# Surrogate-model predictions for known or invented materials (not calculations)

compound & space group & theory & vibrational free energy F_vib at T = 200 K [meV per atom] \\
\hline
CaCu₄N₂ & P4₂/mnm & ML-r²SCAN & 30.0 \\
HgS4N2H4Cl2 & Imma & ML-r2SCAN+rVV10 & 115.8 \\
BaZr₂F₁₀ & C2/c & ML-r²SCAN & 32.1 \\
spinel Lu₂MnS₄ & - & ML-r²SCAN & 13.3 \\
ZnIrTeO₆ & P4₂nm & ML-r²SCAN & 62.8 \\
HgCdTe₂ & R3m & ML-r2SCAN+rVV10 & -32.9 \\
NbVO₅ & P2₁/c & ML-r²SCAN & 61.3 \\
CdHfP & Pnma & ML-r²SCAN & 2.3 \\
Sr₃CdSe₄ & P4̄3m & ML-r2SCAN+rVV10 & -16.0 \\
KHf2N3 & P-3m1 & ML-r²SCAN & 48.0 \\
AlTaO4 & Pbcn & ML-r²SCAN & 73.7 \\
SrCdO₂ & Pnma & ML-r²SCAN & 26.3 \\
CuSnF₆ & P1̄ & ML-r²SCAN & 36.7 \\
TaCo₁₀ & Fd3̄m & ML-r²SCAN & 19.2 \\
KNa₇Al₈Ge₈O₃₂ & Pnma & ML-r²SCAN & 67.1 \\
InFeF₆ & P1 & ML-r2SCAN+U+rVV10 & 37.4 \\
CsCuTe & Cmcm & ML-r2SCAN+rVV10 & -33.9 \\
copper(II) hexafluorozirconate & P1̄ & ML-r²SCAN & 31.2 \\
Zn₂Cd₃Cu₁₀O₂₀ & P3₁21 & ML-r²SCAN & 54.3 \\
BaSbF₆ & C2/m & ML-r²SCAN & 16.7 \\
Rb₂AgVSe₄ & Fddd & ML-r2SCAN+rVV10 & -14.3 \\
Zr2TiO6 & P-62m & ML-r²SCAN & 61.7 \\
Mg6Mn2CoRh3O16 & P4mm & ML-r²SCAN & 66.5 \\
Nb3B2 & P4/mbm & ML-r²SCAN & 56.0 \\